Calculated results with some random noise added

Formula; Space group; Case; Theory; Remark; Result
α-quartz SiO2; P3221; Mg on Si's site next to Zr on Si's site; approximate HSE06; "Mg_Si–Zr_Si(0) has rearranged away from the named sites; the host may rearrange around Mg_Si–Zr_Si(0)"; 0/-2 charge-state transition energy above the VBM 4.37 eV
monoclinic HfO2; -; tin atom occupying a hafnium site paired with an extra, interstitial hydrogen atom; approximate HSE06; -; transition level above valence band (-1/-3) 4.39 eV
hexagonal BN; -; Be substituting for B with one N atom in place of a host B atom as its nearest neighbour; approximate HSE06; -; E(+1/0) − E_VBM 1.59 eV
4H-SiC; -; first-neighbour pair formed by the O interstitial and interstitial N; approximate HSE06; "N_i–O_i can rearrange into a lower defect; the host may rearrange around N_i–O_i(+1)"; location of ε(+2/+1) above the valence band edge 0.4 eV
HfSiO4; I41/amd; single Si vacancy adjacent to substitutional P on the Si site; approximate HSE06; "P_Si–v_Si(-3) may not be converged; P_Si–v_Si(-5) has rearranged away from the named sites; P_Si–v_Si(-5) may not be converged; P_Si–v_Si can rearrange into a lower defect"; transition level above valence band (-3/-5) 7 eV
monoclinic ZrO2; -; Ca on Zr's site next to Sc on Zr's site; approximate HSE06; "the host may rearrange around Ca_Zr–Sc_Zr(0); the host may rearrange around Ca_Zr–Sc_Zr(-1)"; thermodynamic 0/-1 level above the valence band 1.22 eV
hexagonal GaN; -; Zn on Ga's site next to interstitial Ga; approximate HSE06; "Zn_Ga–Ga_i(+2) has rearranged away from the named sites; Zn_Ga–Ga_i(0) has rearranged away from the named sites"; thermodynamic charge transition level (+2/0) from the valence band 3.66 eV
wurtzite AlN; -; single Be atom replacing Al adjacent to Zr on the Al sublattice; approximate HSE06; at or just beyond a band edge in HSE06; (-1/-2) level measured from the valence band maximum 5.99 eV
ZrSiO4; I41/amd; zirconium vacancy beside a vacant oxygen site; approximate HSE06; "the host may rearrange around v_O–v_Zr(+2); v_O–v_Zr(+2) may not be converged"; E(+2/0) − E_VBM 0.98 eV
HfZrO4; Pc; one Sr atom in place of a host Hf atom next to La substituting for Zr, an ordered alloy; approximate HSE06; -; thermodynamic charge transition level (-1/-3) from the valence band 1.61 eV
bixbyite In2O3; -; Zr on In's site next to interstitial O; approximate HSE06; -; +1/-1 ionization level above the VBM 1.79 eV
MgO; Fm-3m; single Ga atom replacing Mg next to the Ga_Mg substitutional defect; approximate HSE06; -; ε(+2/0) − E_V 5.12 eV
crystalline InGaZnO4, with Ga and Zn ordered in rows; -; vacancy on the Ga sublattice immediately neighbouring the N-on-O substitution; approximate HSE06; "the host may rearrange around N_O–v_Ga(+2); the host may rearrange around N_O–v_Ga(+1)"; ε(+2/+1) − E_V 1.83 eV
β-Ga2O3; -; Ge substituting for Ga and the N_O substitutional defect side by side; approximate HSE06; "Ge_Ga–N_O(+5) is lower with its parts further apart; Ge_Ga–N_O(+5) may not be converged; the host may rearrange around Ge_Ga–N_O(+3)"; transition level above valence band (+5/+3) 0.57 eV
orthorhombic Si2N2O; -; B_Si-P_Si pair; approximate HSE06; -; transition level above valence band (0/-2) 5.97 eV
wurtzite ZnO; -; Na on Zn's site next to S on O's site; approximate HSE06; "Na_Zn–S_O(+5) can rearrange into a lower defect; the host may rearrange around Na_Zn–S_O(+5); Na_Zn–S_O(+5) may not be converged"; position of the +5/+3 level above the VBM 0.75 eV
α-Al2O3; -; C on O's site next to interstitial Cu; approximate HSE06; a level of C_O–Cu_i may be missing; transition level above valence band (+1/0) 2.91 eV
diamond (C); -; nearest-neighbour configuration of the C interstitial and the C_i defect; approximate HSE06; -; transition level above valence band (+1/0) 0.12 eV
bixbyite Y2O3; -; Ca on Y's site next to N on O's site; approximate HSE06; -; transition level above valence band (-1/-2) 2.92 eV
bixbyite Sc2O3; -; substitutional Si on the Sc site with N substituting for O as its nearest neighbour; approximate HSE06; -; ε(+1/0) above the valence band maximum 1.34 eV
hexagonal La2O3; -; Hf on La's site next to Si on La's site; approximate HSE06; "the host may rearrange around Hf_La–Si_La(+4); the host may rearrange around Hf_La–Si_La(+5)"; +5/+4 ionization level above the VBM 0.71 eV
rutile GeO2; P42/mnm; 1NN complex of the Al-on-Ge substitution with Al occupying one Ge site; approximate HSE06; -; energy of the -1/-2 transition above the valence band top 1.03 eV
zinc-blende InP; -; Mg replacing an In atom beside Be substituting for In; approximate HSE06; -; thermodynamic 0/-2 level above the valence band 0.28 eV
silicon; -; Sb at a Si site next to a Si interstitial; approximate HSE06; -; transition level for +3/+2 relative to the VBM 0.06 eV
β-Si3N4; -; substitutional Ge on the Si site and an empty N lattice site on neighbouring sites; approximate HSE06; -; ε(+3/+1) referenced to the valence band edge 0.07 eV
rhombohedral LaAlO3; -; Mg on Al's site next to Mg on Al's site; approximate HSE06; "the host may rearrange around Mg_Al–Mg_Al(+2); the host may rearrange around Mg_Al–Mg_Al(+1)"; thermodynamic +2/+1 level above the valence band -0.12 eV
sphalerite ZnTe; -; first-neighbour pair formed by the P-on-Te substitution and P on the Te sublattice; approximate HSE06; -; location of ε(0/-2) above the valence band edge 0.52 eV
zinc-blende ZnS; -; Ag atom occupying a Zn site; approximate HSE06; -; transition level above valence band (0/-1) 0.59 eV
bulk 2H-WS2; -; one Nb atom in place of a host W atom and N substituting for S side by side; approximate HSE06; -; location of ε(-1/-2) above the valence band edge 0.81 eV
zinc-blende BAs; -; Si substituting for As paired with one Be atom in place of a host B atom at nearest-neighbour distance; approximate HSE06; -; E(-1/-2) − E_VBM 1.34 eV